ML-DFT-r2SCAN predicts that MgGa4S7 in Pmn21 (remark: without LO-TO splitting) has a highest optical phonon frequency at Γ of 423 1/cm.
ML-DFT-r2SCAN predicts that Li₃AlMo₂O₆(PO₄)₂ in P1̄ (remark: without LO-TO splitting) has a highest optical phonon frequency at Γ of 1127 1/cm.
ML-DFT-r2SCAN gives KCuPaS₄ in P2₁/m (remark: without LO-TO splitting) a highest optical phonon frequency at Γ of 382 1/cm.
ML-r2SCAN+rVV10 gives Ce₂PbAt₂ in P3̄m1 (remark: without LO-TO splitting) a highest optical phonon frequency at Γ of 133 1/cm.
ML-DFT-r2SCAN predicts that Cu₄TiS₄ in I4̄2m (remark: without LO-TO splitting) has a highest optical phonon frequency at Γ of 443 1/cm.
ML-r2SCAN+U gives Cu3Ta2O8 in P-1 (remark: without LO-TO splitting) a highest optical phonon frequency at Γ of 837 1/cm.
ML-DFT-r2SCAN gives Fe₅S₈ in C2/m (remark: without LO-TO splitting) a highest optical phonon frequency at Γ of 378 1/cm.
ML-r2SCAN+rVV10 gives C₁₁H₂₀N₂O₄ in P2/m (remark: without LO-TO splitting) a highest optical phonon frequency at Γ of 3268 1/cm.
ML-DFT-r2SCAN gives BaRaB₄O₈ in P1 (remark: without LO-TO splitting) a highest optical phonon frequency at Γ of 1466 1/cm.
ML-DFT-r2SCAN gives PbZrO₄ in P2/c (remark: without LO-TO splitting) a highest optical phonon frequency at Γ of 700 1/cm.
ML-r2SCAN+rVV10 predicts that arsenic trichloride in P6₃/mcm (remark: without LO-TO splitting) has a highest optical phonon frequency at Γ of 357 1/cm.
ML-r2SCAN+rVV10 predicts that Sr₃P₂O₈ in Cmce (remark: without LO-TO splitting) has a highest optical phonon frequency at Γ of 1114 1/cm.
ML-DFT-r2SCAN gives calcium scandium germanate garnet (remark: without LO-TO splitting) a highest optical phonon frequency at Γ of 822 1/cm.
ML-r2SCANh gives zinc hexafluorosilicate in P3̄1c (remark: without LO-TO splitting) a highest optical phonon frequency at Γ of 792 1/cm.
ML-DFT-r2SCAN gives Ca₅(AsO₄)₃Cl in P6₃/m (remark: without LO-TO splitting) a highest optical phonon frequency at Γ of 894 1/cm.
ML-DFT-r2SCAN gives Li₂VO₃ in Cmce (remark: without LO-TO splitting) a highest optical phonon frequency at Γ of 809 1/cm.